According to ML-HSE06 + spin-orbit coupling, the interface of InxGa1−xSb (x = 0.0625) with GaAs1−xSbx (x = 0.1875), strained to InAs (001) (remark: this method failed a lab check) has a hole barrier from the first layer into the second of 0.2 eV.